{"compound": "P-421m BaTe3(001) on P63mc MgTe(11-20)", "method": "ML-r2SCAN+rVV10 with HSE06 band edges", "valence offset (film less substrate) [eV]": -0.05}
{"compound": "R-3m MgCN2(11-20) on Fm-3m CaF2(110)", "method": "ML-r2SCAN+rVV10 with HSE06 band edges", "valence offset (film less substrate) [eV]": 4.22}
{"compound": "P63mc PbI2(0001) [4H polytype] on Fm-3m Li2O(111)", "method": "ML-r2SCAN+rVV10 with HSE06 band edges", "valence offset (film less substrate) [eV]": -1.31}
{"compound": "orthorhombic LaYO3 (100)/monoclinic ZrSe3 (001) heterostructure", "method": "ML-r2SCAN+rVV10 with HSE06 band edges", "valence offset (film less substrate) [eV]": -0.74}
{"compound": "SiO2 (100) [P4_12_12]/rhombohedral KErTe2 (10-14) heterostructure", "method": "ML-r2SCAN+rVV10 with HSE06 band edges", "remark": "4f levels left out", "valence offset (film less substrate) [eV]": -3.90}
{"compound": "cubic K2O (111)/rhombohedral AgInO2 (01-12) heterostructure", "method": "ML-r2SCAN+rVV10 with HSE06 band edges", "valence offset (film less substrate) [eV]": 1.16}
{"compound": "Ibam SiSe2(110) on Pbam PbZrO3(001)", "method": "ML-r2SCAN+rVV10 with HSE06 band edges", "valence offset (film less substrate) [eV]": -0.84}
{"compound": "orthorhombic Rb2P3 (001)/trigonal CaMg2Bi2 (0001) heterostructure", "method": "ML-r2SCAN+rVV10 with HSE06 band edges", "valence offset (film less substrate) [eV]": -0.11}
{"compound": "tetragonal SnF4 (001)/cubic BaSnO3 (110) heterostructure", "method": "ML-r2SCAN+rVV10 with HSE06 band edges", "valence offset (film less substrate) [eV]": -3.60}
{"compound": "Pnnm FeP2(101) on C2/m As2Te3(001)", "method": "ML-r2SCAN+rVV10 with HSE06 band edges", "valence offset (film less substrate) [eV]": -0.41}
{"compound": "thortveitite-type In2Si2O7 (110)/orthorhombic SrZrO3 (101) heterostructure", "method": "ML-r2SCAN+rVV10 with HSE06 band edges", "valence offset (film less substrate) [eV]": -0.87}
{"compound": "C2/c LaNbO4(110) on P42/mnm MgF2(100)", "method": "ML-r2SCAN+rVV10 with HSE06 band edges", "valence offset (film less substrate) [eV]": 4.10}
{"compound": "orthorhombic MoO3 (100)/BiVS4 (11-1) [C2/c] heterostructure", "method": "ML-r2SCAN+rVV10 with HSE06 band edges", "valence offset (film less substrate) [eV]": -2.61}
{"compound": "cubic SrF2 (111)/cubic BaSnO3 (100) heterostructure", "method": "ML-r2SCAN+rVV10 with HSE06 band edges", "valence offset (film less substrate) [eV]": -2.88}
{"compound": "Ia-3 Sc2O3(100) on I-42m Cu2CdGeTe4(001)", "method": "ML-r2SCAN+rVV10 with HSE06 band edges", "valence offset (film less substrate) [eV]": -2.91}
{"compound": "orthorhombic Sr2Ge (010)/monoclinic Ta2O5 (100) heterostructure", "method": "ML-r2SCAN+rVV10 with HSE06 band edges", "valence offset (film less substrate) [eV]": 4.30}